Estimated by a model fitted to DFT

formula & symmetry & system & method & result \\
\hline
3C-SiC & - & vacancy-assisted O on C sites (with V_C) in charge state 0 & ML-r2SCAN & migration barrier 3.98 eV \\
Si & - & Sb(i)^+3, diamond-cubic & surrogate r2SCAN & migration barrier 1.51 eV \\
ZnTe & F-43m & interstitial N diffusion, zinc-blende, charge +1 & ML-estimated r2SCAN & rate-limiting migration barrier 0.88 eV \\
MgO & Fm-3m & Y_Mg + V_Mg complex carrying total charge -1, rock-salt & ML-r2SCAN & migration energy 2.93 eV \\